Task: estimate the ML-r²SCAN result for the amorphous ZrO2–crystalline CrSr interface, with 2 O/nm² at the interface (remark: a learned potential made the glass; this method failed a lab check).
Answer: effective work function (EWF) 3.51 eV